Estimated by a model fitted to DFT

Q: What does estimated r²SCAN+rVV10 give for P63/mmc Mo2GaC(0001) on P21212 Pd7Se4(110)?
A: The work of separation W_sep is 3.62 J/m^2.

Q: What does estimated r²SCAN+rVV10 give for P4_2/mnm CoF2(101) on P6_3/mmc LiO(0001)?
A: The work of separation W_sep is 0.78 J/m^2.

Q: What does estimated r²SCAN+rVV10 give for Pnma TiSi(210) on Fm-3m K2SnCl6(100) (remark: this method failed a lab check: work of separation)?
A: The work of separation W_sep is 0.41 J/m^2.

Task: estimate the estimated r²SCAN+rVV10 result for Pm-3m LaZn(111) on Fm-3m Ag(111).
Answer: work of separation W_sep 1.98 J/m^2

Q: What does estimated r²SCAN+rVV10 give for Pm-3m HfIr3(100) on Fm-3m NdTe(100)?
A: The work of separation W_sep is 3.16 J/m^2.

Task: estimate the estimated r²SCAN+rVV10 result for P6_3/mmc Ta3AlC2(0001) on F-43m InP(111)B (remark: this method failed a lab check: work of separation).
Answer: work of separation W_sep 3.51 J/m^2

Q: What does estimated r²SCAN+rVV10 give for Fm-3m Cu(100) on P-43m Cu3NbS4(110) (remark: this method failed a lab check: work of separation)?
A: The work of separation W_sep is 1.27 J/m^2.

Q: What does estimated r²SCAN+rVV10 give for Pn-3m Cu2O(111) on Fd-3m ZnGa2O4(111)?
A: The work of separation W_sep is 1.92 J/m^2.